crystal; method; remark; ideal work of separation [J m-2]
Co₂Si (100) deposited on Ir₄Si₅ (001); ML-r²SCAN+rVV10; this method failed a lab check; 4.8
AuSn (0001) deposited on InTaO₄ (010); ML-r²SCAN+rVV10; this method failed a lab check; 0.9
NiTe₂ (0001) deposited on Na (110), fit 4; ML-r²SCAN+rVV10; this method failed a lab check; 1.0
Ir₂P (100) deposited on Ge (110), fit 2; ML-r²SCAN+rVV10; this method failed a lab check; 4.1
SnS (100) deposited on CaMg₂Bi₂ (0001); ML-r²SCAN+rVV10; this method failed a lab check; 0.5
YIr₂ (110) deposited on Mo₃B₂ (100); ML-r²SCAN+rVV10; this method failed a lab check; 5.2
PtAl (111) deposited on GeS (100); ML-r²SCAN+rVV10; this method failed a lab check; 1.5
P4/mmm TaRu(110) on P-4m2 AlInAs2(112) [zincblende (110)], fit 4; ML-r²SCAN+rVV10; this method failed a lab check; 2.6